These calculated values have been blurred a little, so none is exact.

For the solute-vacancy binding energy (positive if they attract) of migration of the Ni_{Ti}–V_{Ti} pair in Ti (#194, hcp), approximate r²SCAN yields 0.0 eV.
Q: What is the approximate r²SCAN solute-vacancy binding energy (positive if they attract) for migration of the Ru_{Ir}–V_{Ir} pair in Ir (#225, fcc)? A: about -0.06 eV.
Note that the approximate r²SCAN solute-vacancy binding energy (positive if they attract) for Ta migration by the vacancy mechanism in Ni (Fm-3m, fcc, on Ni's site, paired with a vacancy of Ni) is 0.15 eV.
Entry for migration of the In_{Ni}–V_{Ni} pair in Ni (#225, fcc): approximate r²SCAN solute-vacancy binding energy (positive if they attract) = about 0.38 eV.
Property: solute-vacancy binding energy (positive if they attract); system: migration of the Ga_{Au}–V_{Au} pair in Au (#225, fcc); approximate r²SCAN value: 0.1 eV.
For a system consisting of migration of the In_{Rh}–V_{Rh} pair in Rh (#225, fcc), the approximate r²SCAN solute-vacancy binding energy (positive if they attract) is 0.25 eV.
The predicted solute-vacancy binding energy (positive if they attract) for migration of the Zn_{Au}–V_{Au} pair in Au (#225, fcc), using approximate r²SCAN, is about 0.04 eV.
Modelling migration of the Ru_{Au}–V_{Au} pair in Au (#225, fcc) with approximate r²SCAN, one finds that the solute-vacancy binding energy (positive if they attract) is about 0.10 eV.
Q: What is the approximate r²SCAN solute-vacancy binding energy (positive if they attract) for Zn migration by the vacancy mechanism in Rh (Fm-3m, fcc, on Rh's site, paired with a vacancy of Rh)? A: about 0.01 eV.
We consider migration of the Ga_{Rh}–V_{Rh} pair in Rh (#225, fcc), for which the approximate r²SCAN solute-vacancy binding energy (positive if they attract) is about 0.11 eV.
The approximate r²SCAN value of the solute-vacancy binding energy (positive if they attract) for migration of the Mg_{Ir}–V_{Ir} pair in Ir (#225, fcc) is -0.10 eV.
For migration of the Ta_{Au}–V_{Au} pair in Au (#225, fcc), the approximate r²SCAN solute-vacancy binding energy (positive if they attract) is 0.04 eV.
For Ti migration by the vacancy mechanism in Ir (Fm-3m, fcc, on Ir's site, paired with a vacancy of Ir), we find the approximate r²SCAN solute-vacancy binding energy (positive if they attract) to be -0.11 eV.
In this work, the solute-vacancy binding energy (positive if they attract) for migration of the Pd_{Ti}–V_{Ti} pair in Ti (#194, hcp) at the approximate r²SCAN level is 0.1 eV.
Next is migration of the Zr_{Al}–V_{Al} pair in Al (#225, fcc), where approximate r²SCAN puts the solute-vacancy binding energy (positive if they attract) at about 0.16 eV.
For Nb migration by the vacancy mechanism in Cu (Fm-3m, fcc, on Cu's site, paired with a vacancy of Cu), the approximate r²SCAN solute-vacancy binding energy (positive if they attract) is 0.1 eV.
The approximate r²SCAN result for the solute-vacancy binding energy (positive if they attract) of migration of the Ta_{Ni}–V_{Ni} pair in Ni (#225, fcc) is 0.14 eV.
Entry for migration of the Zr_{Ta}–V_{Ta} pair in Ta (#229, bcc): approximate r²SCAN solute-vacancy binding energy (positive if they attract) = 0.53 eV.
